Estimates, from a fitted model

# ML-estimated volume per atom [Å³ per atom]; ML-estimated Debye temperature θ_D [kelvin]; ML-estimated formation enthalpy [eV/at.]
TaMgNO₂ | 10.89 508 -2.5
ZnH₅Se₈O₅ | 16.28 211 -0.50
AlInAg₂Te₄ | 31.1 171 -0.37
BiO₆RbTi₂ | 13.19 378 -2.6
Ba₂Cu₂Te₂V₂O₁₃ | 14.51 303 -2.0
VRu₀.₀₁Fe₀.₉₉P | 11.76 593 -0.75
HTlO₂ | 11.61 254 -0.8
Si₃Se₄ | 25.9 194 -0.44
Cmcm AgSm₂KS₄ | 24.7 250 -1.8
SnCdLi₂ | 18.69 247 -0.35
Pnma CoBa | 33.4 128 0.11
Cr₃SrCsF₁₂ | 14.82 338 -3.3
K₂SBr₆ | 30.6 150 -0.9
OSn₃Co₂ | 16.86 309 -0.52
Na₃Ge₃As₄P | 24.3 233 -0.31
MnKSe₄ | 28.0 168 -0.69
HoNiP | 16.59 349 -1.3
Ni₂Mg₃ | 16.56 395 -0.13
TaAs₂C₁₆Cl₄ | 20.9 202 0.14
CsH₄C₆OF | 12.68 221 -0.43
LiSeO₄ | 12.89 321 -1.1
KSbPBrO₄ | 18.73 235 -2.0
PrCsSe₂ | 34.5 196 -2.0
K₃La₀.₇₅Ho₀.₂₅V₂O₈ | 16.76 323 -2.7